Surrogate-model predictions

{"formula": "4H-silicon carbide", "sg": "P63mc, hexagonal", "case": "defect pair of the vanadium interstitial and a carbon vacancy defect", "xc": "estimated HSE06 hybrid DFT", "remark": "shallow levels aren't counted", "(+/0) charge transition level above the VBM [eV]": 1.85}
{"formula": "zincblende boron nitride", "sg": "F-43m, cubic", "case": "ruthenium diffusing interstitially, +1 charge state", "xc": "ML-predicted r2SCAN meta-GGA", "migration barrier [eV]": 1.59}
{"formula": "monoclinic hafnium oxide", "sg": "P21/c, monoclinic", "case": "Na_{i}-In_{Hf} associate", "xc": "ML-HSE06 hybrid DFT", "association energy (isolated defects minus complex) for n-type limit, E_F = E_c [eV]": 0.39}
{"formula": "gallium nitride", "case": "La_{Ga}-Be_{Ga} associate", "xc": "estimated HSE06 hybrid DFT", "remark": "shallow levels aren't counted", "(0/-) charge transition level above the VBM [eV]": 0.91}